Compound & Symmetry & Case & Theory & Remark & Result \\
\hline
C-type Nd$_2$O$_3$ & - & migration of the O vacancy, ion charge: -2, path: the easiest & ML-HSE06 on a learned potential's paths & - & diffusion barrier 0.85 eV \\
amorphous Ti71B29 oxide & - & - & ML-r2SCAN+rVV10 & a learned potential made the glass & modulus of elasticity 99 GPa \\
hexagonal B1 Be6 Cl3 F12 & P6$_3$/m & - & ML-DD-r2SCANH with spin-orbit coupling & - & predicted energy band gap 10.01 eV \\
tetragonal Bi2 Br1 La1 O4(114) surface & P4/mmm & - & ML-r2SCAN+rVV10 & - & surface energy 0.71 J/m² \\
bcc Nb & - & dilute Rh dopant & ML-r²SCAN & - & heat of solution with respect to the pure elemental solute -1.41 eV \\
rhombohedral Cd31 Mo33 & R3m & - & ML-r2SCAN+rVV10 & - & ΔE$_f$ 0.12 eV atom⁻¹ \\
glassy Ga$_{14}$Ge$_{46}$Se$_7$S$_{33}$ & - & - & ML-r2SCAN+D3 & a learned potential made the glass & predicted electronic gap not counting tail states 1.48 eV \\
orthorhombic Ba4 La1 Te6 & Cmcm & - & ML-r2SCAN+rVV10 & - & bulk modulus B$_0$ 32.2 GPa \\
tetragonal Mg1 Sr2 Y1 & P4mm & - & ML-r²SCAN & without LO-TO splitting & ω$_{max}$(Γ) 190 cm⁻¹ \\
GaAs$_{0.5625}$P$_{0.3125}$Sb$_{0.125}$/SiGe (Ge content 15.625%), (110) orientation, at the in-plane lattice constant of Si & - & - & ML-HSE06 + SOC & this method failed a lab check & conduction band offset (Si$_{0.84375}$Ge$_{0.15625}$ relative to GaAs$_{0.5625}$P$_{0.3125}$Sb$_{0.125}$) -0.21 eV \\
triclinic C$_{18}$H$_{18}$AuIn$_6$NaO$_2$S$_6$ & P-1 & - & ML-r2SCAN+rVV10 & - & predicted energy band gap 2.11 eV \\
glassy Al$_{0.91}$Hf$_{0.09}$O$_{1.048}$N$_{0.331}$ & - & - & ML-r²SCAN & a learned potential made the glass & static k value 10.1 \\
GaSb/In0.125Al0.875Sb on Ge(110) & - & - & ML-HSE06 + SOC & this method failed a lab check & valence band offset (GaSb relative to In$_{0.125}$Al$_{0.875}$Sb) 0.35 eV \\
glassy Ge$_{14}$Si$_{23}$As$_{11}$Se$_{52}$ & - & - & ML-r2SCAN+rVV10 & a learned potential made the glass & formation energy per atom (E$_{form}$) -0.24 eV atom⁻¹ \\
a-ZrO$_2$/MgAg interface & - & - & ML-r²SCAN & a learned potential made the glass; this method failed a lab check & effective work function (EWF) 3.59 eV \\
a-SiO$_2$/(V,Sc)O$_x$/a-HfO$_2$ (V:Sc = 75:25 in the interlayer) & - & - & ML-r²SCAN & a learned potential made the glass; this method failed a lab check; the HfO2 is largely crystalline & ΔV$_{th}$ -0.181 V \\
La5AgZn2 & Ibam & - & ML-r²SCAN & - & predicted energy band gap 0.00 eV \\
Ga in Ru at 400 K & - & - & ML-r²SCAN & - & free energy of solute segregation to grain boundaries -0.53 eV \\
tetragonal Pt5 Sn1 Zr1(102) surface & I4/mmm & - & an ML model of the study of adsorption in HSE06+D4 (starting from r2SCAN's structures) & - & adsorption energy E$_{ads}$ of CO calculated using HSE06 with the D4 dispersion correction -1.94 eV \\
Os(0001) on RuB2(110) (ruthenium diboride structure) & - & - & ML-r2SCAN+rVV10 & this method failed a lab check & work of separation W$_{sep}$ 4.79 J/m² \\
a-SiO$_2$/ThO_x/a-HfO$_2$ & - & - & ML-r²SCAN & a learned potential made the glass; this method failed a lab check; the HfO2 is largely crystalline & ΔV$_{th}$ -0.413 V \\
amorphous Si48N28H24 at 1.337 g/cm³ & - & - & ML-r2SCAN+rVV10 & a learned potential made the glass & formation energy per atom (E$_{form}$) -0.30 eV atom⁻¹ \\
monoclinic Al2 In1 P3 & Cc & $\mathrm{Sn_{In}}$, growth conditions giving the lowest defect formation energy & ML-r2SCAN with HSE06 band edges & further charges may be stable & midgap formation energy 0.03 eV \\
orthorhombic N3 Nb2 Pt3 & Pnma & - & ML-r²SCAN & - & Drude plasma frequency 3.51 eV \\
cubic La1 Sm3 & Fm-3m & - & ML-r²SCAN & without LO-TO splitting & ω$_{max}$(Γ) 111 cm⁻¹ \\
tetragonal Ba1 P1 Pb1(102) surface & P4/nmm & - & ML-r2SCAN+rVV10 & - & work function 3.32 eV \\
amorphous Zr64Al36 oxide & - & - & ML-r2SCAN+rVV10 & a learned potential made the glass & volumetric mass density 4.82 g/cm3 \\
orthorhombic Co1 Ge1 Pd1 & Cmcm & Pd diffusing interstitially, path: the easiest & ML-r2SCAN on a learned potential's paths & - & diffusion barrier 0.42 eV \\
monolayer PtTe2 on ZrSiTe & - & - & ML-r2SCAN+rVV10 & - & unrelaxed work of separation W$_{sep}$ 0.29 J/m² \\
TiSnO4 & Cmmm & Sn on Ti's site, in the growth that favours it most & ML-r2SCAN with HSE06 band edges & further charges may be stable & midgap formation energy 0.12 eV \\
orthorhombic Cu2 K2 O6 Te1 & Imm2 & - & ML-r²SCAN & - & bulk modulus B$_0$ 79 GPa \\
Ag2CdSiS2Se2 & Fmm2 & - & ML-r²SCAN & - & ion-clamped dielectric constant (r²SCAN) 6.52 \\